Predictions of a model fitted to DFT for possibly hypothetical materials (not simulated directly):

compound	symmetry	case	theory	remark	result
AsAu₃Ge₄	#6	-	ML-r2SCAN	-	Drude plasma energy ħΩ_p 4.62 eV
monolayer SnSe2 on Cu(110)	-	-	ML-r2SCAN+rVV10 with HSE06 band edges	this method failed a lab check	φBn 0.22 eV
Sr(SCN)2	C2/c	(11-1) surface, from the bulk band edges	ML-r2SCAN	-	IP 6.82 eV
a-As₁₅Se₈₅	-	-	ML-r2SCAN+rVV10	a learned potential made the glass	Young's modulus of elasticity 12.3 GPa
ScPdSb	#216	germanium replacing antimony	ML-HSE06	further charges may be stable	acceptor level (0/−) above Ev 0.01 eV
a-Ge₂₀Si₃Se₇₇	-	-	ML-r2SCAN+D3	a learned potential made the glass	predicted gap without tail states 1.79 eV
chalcopyrite MgGeAs₂(001)/cubic PbS(100) interface, fit 2	-	-	ML-r2SCAN+rVV10 with HSE06 band edges	-	valence band offset ΔEv (positive if lower in PbS) -0.14 eV
K₂Cd₃H₈	#14	-	ML-r2SCAN	-	r2SCAN electronic dielectric constant 3.50
VCo₅Pt₆	#71	(150) surface plane	ML-RPBE	-	DFT (RPBE) adsorption energy for O* -0.46 eV
PMg₃(O₂)₂	#12	-	ML-r2SCAN	-	bulk modulus K 129 GPa
Ge2P2S6	Pc	-	ML-r2SCAN+rVV10	-	effective hole mass 1.46 m0
Th₃Cd₂Al	#65	-	ML-r2SCAN	-	electrical resistivity at 300 K 55 μΩ cm
Ti6Al5Cu3Ni2	P-62m	-	ML-r2SCAN	-	Drude plasma energy ħΩ_p 2.10 eV
a-Ga₁₀As₃₄Te₂₈Se₂₈	-	-	ML-r2SCAN+D3	a learned potential made the glass	formation energy -0.07 eV atom⁻¹
O18H6Ag2N14	P21/c	-	ML-r2SCAN+rVV10	-	effective hole mass 8.7 m0
Mn2RuTe6	P-31m	(11-20) surface	ML-r2SCAN	-	workfunction 4.94 eV
Tb9Er9CrFe2Te6	P-62m	-	ML-r2SCAN	-	formation energy from the elements -0.72 eV atom⁻¹
Mn5Rh6Sb	Immm	Mn and Sb on each other's sites, charge: 0	ML-r2SCAN	-	formation energy of a close antisite pair 0.62 eV
interface of β-Ga₀.₇₅Al₁.₂₅O₃ with β-Ga₀.₅Al₁.₅O₃ on β-AlGaO₃(2̄01)	-	-	an ML model of a dielectric-dependent hybrid + spin-orbit coupling	this method failed a lab check	valence band offset ΔEv (positive if lower in β-Al₁.₅Ga₀.₅O₃) 0.09 eV
Fe₃Co₃CuGe	#25	-	ML-PBEsol	-	shear modulus G 84 GPa
SrCaGa4Te8	Imm2	(100) surface	ML-r2SCAN	-	surface energy per unit area 0.29 J/m^2
Na₄GeNb₂TeO₁₂	#5	-	ML-r2SCAN	-	formation energy from the elements -2.17 eV atom⁻¹
a-In₆Te₃₁Se₆₃	-	-	ML-r2SCAN+rVV10	a learned potential made the glass	formation energy 0.01 eV atom⁻¹
amorphous Hf68Ti21Zr11 oxide	-	-	ML-r2SCAN+rVV10	a learned potential made the glass	Young's modulus of elasticity 145 GPa